Estimated by a model fitted to DFT

Q: What does estimated HSE06 give for the Ga_Mg-Te_O complex in rock-salt MgO?
A: The energy gain upon Ga_Mg(+1) + Te_O(+4) → Ga_Mg–Te_O(+5) is -0.95 eV.

Q: What does estimated HSE06 give for a vacancy of Al next to interstitial Cu in alpha-Al2O3 (space group R-3c) (remark: shallow levels aren't counted)?
A: The ε(-1/-2) − E_V is 4.08 eV.

Q: What does ML-estimated HSE06 give for the Ga-on-Si substitution as a nearest neighbour of one Fe atom in place of a host Si atom in silicon?
A: The complex binding energy with E_F at the valence band's top is 0.82 eV.

Q: What does ML-HSE06 give for N at an interstitial site immediately neighbouring Lu on the Hf sublattice in monoclinic HfO2 (space group P21/c)?
A: The reaction energy gain for Lu_Hf(-1) + N_i(-3) → Lu_Hf–N_i(-4) is -0.39 eV.

Task: estimate the estimated HSE06 result for a single Ge atom replacing Si and the Cu-on-C substitution on neighbouring sites in zinc-blende SiC.
Answer: binding energy (positive if they attract) (Cu_C(+2) + Ge_Si(0) → Cu_C–Ge_Si(+2)) 0.18 eV

Task: estimate the estimated HSE06 result for a complex of Fe at a Ti site and a K atom at an interstitial site in rutile TiO2.
Answer: complex binding energy for total charge +2 0.12 eV

Task: estimate the surrogate HSE06 result for Br migration by the vacancy mechanism in GeO2 (space group P3121) (α-quartz, on O's site, paired with a vacancy of O, charge +3).
Answer: rate-limiting migration barrier 2.74 eV

Q: What does surrogate HSE06 give for a missing In atom next to interstitial F in CuAu-I ordered InGaAs2 (an ordered alloy)?
A: The binding energy of the neutral pair is 1.57 eV.

Task: estimate the ML-predicted r2SCAN result for Nb_int with charge 0 in cuprite Cu2O.
Answer: rate-limiting migration barrier 0.65 eV

Task: estimate the ML-HSE06 result for a single La atom replacing Ga immediately neighbouring substitutional Si on the Ga site in beta-Ga2O3 (space group C2/m) (remark: shallow levels aren't counted).
Answer: +2/+1 level below the conduction band minimum 3.85 eV

Q: What does estimated HSE06 give for a complex of an Ag_Ge substitution and interstitial nickel in germanium (remark: shallow levels aren't counted)?
A: The position of the 0/-1 level above the VBM is 0.22 eV.

Q: What does surrogate HSE06 give for a complex of C substituting for As and substitutional W on the Al sublattice in zinc-blende AlAs?
A: The binding energy associated with C_As(-1) + W_Al(+1) → C_As–W_Al(0) is 0.65 eV.